Approximate values: calculated results with some random noise added.

We consider Ta$_{\mathrm{i}}$ diffusion in rhombohedral LaAlO$_{3}$ (R-3c, 2+ charge state, unpaired electrons: 1), for which the approximate r²SCAN migration barrier (in all three dimensions) is 1.2 eV.
We report the approximate HSE06 transition level below conduction band (+6/+5) for N on O's site next to interstitial Cu in monoclinic HfO2 (P21/c) (remark: the host may rearrange around N_O–Cu_i(+6); N_O–Cu_i(+6) may not be converged; N_O–Cu_i(+5) may not be converged) as about 4.83 eV.
For the transition level below conduction band (0/-1) of the H$_{\mathrm{i}}$-La$_{\mathrm{Ca}}$ associate in fluorite CaF$_{2}$ (remark: the host may rearrange around La_Ca–H_i(-1)), approximate HSE06 yields about 0.6 eV.
The approximate HSE06 result for the transition level above valence band (+2/+1) of Au on Si's site next to S on Si's site in diamond cubic Si (Fd-3m) (remark: at or just beyond a band edge in HSE06) is 0.09 eV.
The approximate r²SCAN with HSE06 band edges hole barrier for the silicon(110)–MgGa$_{2}$ interface (remark: this method failed its lab check) is 0.4 eV.
Approximate r²SCAN predicts the valence band offset (In0.5Ga0.5As less InP) for the In$_{0.5}$Ga$_{0.5}$As/InP(001) interface to be about 0.3 eV.
The entry for Ta migration by the interstitial mechanism in BeO (P63mc, wurtzite, charge +5) (remark: r2SCAN's barrier changed by +0.32 eV from the smaller supercell to the larger, so it may not be converged in the cell's size; In r2SCAN another form that isn't compact lies up to 0.2 eV below the one that the barrier counts from) records the approximate HSE06 migration barrier (within the (0 0 1) plane) as about 2.45 eV.
Density functional theory with approximate HSE06 puts the transition level above valence band (0/-1) for the Sn$_{\mathrm{Ga}}$-Li$_{\mathrm{Ga}}$ associate in monoclinic Ga$_{2}$O$_{3}$ at 1.1 eV.
Entry for Mg on Al's site next to interstitial H in rhombohedral LaAlO3 (R-3c): approximate HSE06 binding energy (positive if they attract) (Mg_Al(+1) + H_i(+1) → Mg_Al–H_i(+2)) = about 0.58 eV.
